Machine-learning estimates, not calculations

compound & space group & system & theory & result \\
\hline
zinc-blende GaAs & - & I_As substitutional defect immediately neighbouring Zr substituting for Ga & ML-HSE06 & binding energy (Fermi level at mid-gap) -0.58 eV \\
Ge-I & - & single Fe interstitial directly beside the F interstitial & ML-predicted HSE06 & binding energy (positive if they attract) (Fermi level at the valence band's top) 0.35 eV \\
wurtzite AlN & - & As on N's site next to Si on Al's site & ML-HSE06 & fixed-charge binding energy (q = +1) 0.35 eV \\
zinc-blende InP & - & P on In's site next to interstitial Fe & ML-estimated HSE06 & binding energy (positive if they attract) (P_In(+2) + Fe_i(0) → P_In–Fe_i(+2)) 0.49 eV \\
β-Si3N4 & - & Ge on the Si sublattice immediately neighbouring one P atom in place of a host Si atom & estimated HSE06 & binding energy (positive if they attract) (Fermi level at mid-gap) 0.05 eV \\
HfZrO4 & Pc & Cd on Zr's site next to Cu on Hf's site, an ordered alloy & surrogate HSE06 & complex binding energy for total charge 0 0.98 eV \\
diamond cubic Si & Fd-3m & As in place of one Si atom next to Pd in place of one Si atom & surrogate HSE06 & binding energy at E_F = the conduction band's bottom 0.89 eV \\
rutile TiO2 & - & Zn_Ti-Cl_i complex & surrogate HSE06 & neutral binding energy 2.03 eV \\
monoclinic HfO2 & - & In at a Hf site next to interstitial Ni & ML-HSE06 & binding energy for In_Hf(-1) + Ni_i(0) → In_Hf–Ni_i(-1) 0.35 eV \\
InGaZnO4 & P2/m & Hf_In-La_Ga pair, an ordered alloy & ML-estimated HSE06 & binding energy evaluated at the conduction band's bottom 0.18 eV \\
bromellite (BeO) & - & Ca substituting for Be in the first coordination shell of substitutional Ti on the Be site & ML-predicted HSE06 & binding energy of the pair in charge state -4 0.45 eV \\
B3 AlAs & - & one Sn atom in place of a host Al atom and N substituting for As side by side & estimated HSE06 & binding energy in the neutral charge state 0.41 eV \\